Machine-learning estimates, not calculations

## bismuth(0001)/rutile-type germanium dioxide (100) interface
surrogate r²SCAN+rVV10 results
remark: this method failed a lab check: a work of adhesion's change between two substrates
interfacial work of separation: 0.34 J m⁻²

## cubic cesium hydride (100) covered by fcc copper(111)
surrogate r²SCAN+rVV10 results
remark: this method failed a lab check: work of separation
interfacial work of separation: 0.91 J m⁻²

## trigonal MgO2H2(0001) covered by α-MoB(001)
surrogate r²SCAN+rVV10 results
remark: this method failed a lab check: work of separation
interfacial work of separation: 0.41 J m⁻²

## tetragonal Ti4O5(001) covered by tetragonal CuAu(001)
surrogate r²SCAN+rVV10 results
interfacial work of separation: 1.85 J m⁻²

## monoclinic alumina(100) covered by perovskite lanthanum lutetium oxide (100)
surrogate r²SCAN+rVV10 results
interfacial work of separation: 1.32 J m⁻²

## orthorhombic lead chloride (001) covered by α-Al(111)
surrogate r²SCAN+rVV10 results
remark: this method failed a lab check: work of separation
interfacial work of separation: 0.45 J m⁻²

## orthorhombic dicesium trisulfide (110) covered by orthorhombic V3B4(001)
surrogate r²SCAN+rVV10 results
remark: this method failed a lab check: work of separation
interfacial work of separation: 1.24 J m⁻²

## tetragonal Sr2Nb5O9(001) covered by cubic niobium monoxide (100)
surrogate r²SCAN+rVV10 results
interfacial work of separation: 3.74 J m⁻²

## tetragonal titanium trialuminide (101) covered by hcp osmium(10-10)
surrogate r²SCAN+rVV10 results
interfacial work of separation: 4.87 J m⁻²

## P63mc ZnO(11-20) on Pnma SrSnO3(001)
surrogate r²SCAN+rVV10 results
interfacial work of separation: 1.42 J m⁻²

## orthorhombic calcium scandate (001) covered by cubic SrTl(111)
surrogate r²SCAN+rVV10 results
remark: this method failed a lab check: work of separation
interfacial work of separation: 0.93 J m⁻²

## P63/mmc Zr(0001) on I41/amd WB(001)
surrogate r²SCAN+rVV10 results
interfacial work of separation: 4.93 J m⁻²

## rhombohedral RbNdO2(10-14) covered by cubic zinc sulfide (110)
surrogate r²SCAN+rVV10 results
interfacial work of separation: 0.61 J m⁻²

## P21/m Ir4Si5(001) on Pa-3 PdSb2(111)
surrogate r²SCAN+rVV10 results
interfacial work of separation: 2.57 J m⁻²

## F-43m ZrCoBi(110) on P63/mmc MoSe2(0001)
surrogate r²SCAN+rVV10 results
interfacial work of separation: 0.59 J m⁻²

## hexagonal gallium nitride (10-10) covered by rhombohedral RbSmO2(0001)
surrogate r²SCAN+rVV10 results
interfacial work of separation: 0.49 J m⁻²